Estimates, from a fitted model

Columns: ML-estimated formation enthalpy [eV/atom]; ML-estimated coefficient of linear thermal expansion [×10⁻⁶ K⁻¹]; ML-estimated thermal conductivity [W/(cm K)]; ML-estimated atomic volume Ω [Å³]; ML-estimated bulk modulus [GPa]
Ca2Br2O | -2.8, 21, 0.023, 24, 34.2
SmSi6Sn6 (P6/mmm) | -0.09, 11, 0.16, 23, 70
CaGe2MoN2O4 | -1.7, 6.8, 0.046, 13.0, 103
FeIn2O4 | -1.8, 6.6, 0.074, 12.6, 164
Mg2NbCl9 | -1.8, 27, 0.010, 25, 15.3
I2O | -0.15, 33, 0.014, 29, 15.8
CoH2SeO5 | -1.0, 17, 0.023, 10.7, 47.5
PbRu2S6 | -0.48, 10, 0.060, 18.0, 101
NaCsO | -1.3, 29, 0.012, 22, 29.3
Zn4BeTe5 | -0.56, 8, 0.058, 27, 54
Al2MgNi (Cmcm) | -0.38, 15, 0.55, 15.6, 91
Rh2Se3 (Pbcn) | -0.46, 10, 0.041, 17.8, 122
Eu3Fe5S12 | -1.1, 14, 0.027, 20, 51
Mo2O5 | -1.9, 13, 0.049, 15.0, 41.7
I2O7 | -0.14, 29, 0.056, 14.4, 28.2
Ag3BS3 | -0.24, 17, 0.0048, 18.9, 34.9
Fe3N2 | -0.16, 14, 0.13, 9.6, 194
Ru3Si | -0.27, 9, 0.19, 13.1, 278
MgCo2F8 | -2.6, 17, 0.036, 12.0, 33.2
CsAlH4 | -0.31, 30, 0.022, 19.8, 9.1
TiCrCl2 | -1.3, 18, 0.042, 18.5, 44.6
Zr7Er3 | -0.07, 8.0, 0.13, 25, 71
AsTe2 | -0.01, 19, 0.078, 29, 34.3
EuOF | -3.8, 12, 0.046, 13.8, 132